Task: estimate the ML-r²SCAN result for CaVSi2O6 (space group C2/c).
Answer: electronic dielectric constant 3.31

Task: estimate the ML-r²SCAN with hybrid band edges result for amorphous Y0.9Sc0.1O1.5 on monolayer MoSe2 (remark: a learned potential made the glass; this method failed a lab check).
Answer: conduction band offset (CBO, barrier for electrons) 3.01 eV

Task: estimate the ML-HSE06 with spin–orbit coupling result for the junction between ZnS and AlxGa1−xAs (x = 0.25), coherently strained to (001)-oriented In0.125Ga0.875As (remark: this method failed a lab check).
Answer: valence band offset ΔEv (positive if lower in Al0.25Ga0.75As) -1.21 eV

Q: What does ML-r²SCAN give for Mn3Rh (space group P2/m)?
A: The ħω_p is 3.19 eV.